{"formula": "Ti2Pd4Pt intermetallic", "sg": "C2/m", "xc": "ML-r2SCAN", "bulk modulus B0 [GPa]": 196}
{"formula": "La4Lu3O8SSe2", "sg": "P-1", "xc": "ML-r2SCAN+U", "bulk modulus B0 [GPa]": 91}
{"formula": "C12H18Co3N4O18", "sg": "P-1", "xc": "ML-r2SCAN+U+rVV10", "bulk modulus B0 [GPa]": 33}
{"formula": "Ba3SrPa2O9 (barium strontium protactinium oxide)", "sg": "P21", "xc": "ML-PBEsol", "bulk modulus B0 [GPa]": 94}